Properties predicted by machine learning (not simulated directly).

ML-r2SCAN meta-GGA run on Pd₃CrMo₄ in P4/mmm finished: elastic constant C13 = 157 GPa
ML-r²SCAN+U run on K4Mn3O6 in P1 finished: elastic constant C13 = 32 GPa
ML-r2SCAN meta-GGA run on AlCuCe in P6̄2m finished: elastic constant C13 = 61 GPa
ML-r2SCAN meta-GGA run on Pt₂BaSi in Pnma finished: elastic constant C13 = 72 GPa
ML-r2SCAN meta-GGA run on GaHf₂C in P6₃/mmc finished: elastic constant C13 = 75 GPa
ML-r2SCAN meta-GGA run on FeCo₃F₁₂ in P1̄ finished: elastic constant C13 = 35 GPa
ML-r²SCAN+rVV10 run on InSbTe in Cm finished: elastic constant C13 = 11 GPa
ML-r2SCAN meta-GGA run on MgPdAs in Pnma finished: elastic constant C13 = 77 GPa
ML-r2SCAN meta-GGA run on Sr₂₁LuGa₃Si₂₈Rh₁₄ in P4mm finished: elastic constant C13 = 40 GPa
ML-r2SCAN meta-GGA run on PdZnCuF₆ in C2/c finished: elastic constant C13 = 63 GPa
ML-r2SCAN meta-GGA run on HfGa₂HgO₆ in R3 finished: elastic constant C13 = 117 GPa
ML-r2SCAN meta-GGA run on Ni₆CrV in P4/mmm finished: elastic constant C13 = 173 GPa
ML-r2SCAN meta-GGA run on PtPdSi in Pnma finished: elastic constant C13 = 163 GPa
ML-r2SCAN meta-GGA run on Pt₄NaGe₂ in P4₂/mnm finished: elastic constant C13 = 130 GPa
ML-r2SCAN meta-GGA run on GaIn₆Al₂Lu₁₂C₃ in P3̄m1 finished: elastic constant C13 = 36 GPa
ML-r2SCAN meta-GGA run on Pt2As in P-62m finished: elastic constant C13 = 150 GPa
ML-r2SCAN meta-GGA run on InNbSc₂ in P4/mmm finished: elastic constant C13 = 67 GPa
ML-r2SCAN meta-GGA run on CoBaO₂ in P1̄ finished: elastic constant C13 = 58 GPa
ML-r2SCAN meta-GGA run on WAg₈ in I4/mmm finished: elastic constant C13 = 98 GPa
ML-r²SCAN+rVV10 run on LiHC₄O₄F₆ in C2/c finished: elastic constant C13 = 11 GPa
ML-r2SCAN meta-GGA run on ordered Ba₀.₅Ca₀.₅Pd₄B in P6/mmm finished: elastic constant C13 = 80 GPa
ML-r2SCAN meta-GGA run on CsIr4Ge3 in P4/mmm finished: elastic constant C13 = 33 GPa
ML-r2SCAN meta-GGA run on YZr₂Al₃Si₅Sn₁₀ in P3m1 finished: elastic constant C13 = 39 GPa
ML-r2SCAN meta-GGA run on Pd₃As in P4₂/n finished: elastic constant C13 = 138 GPa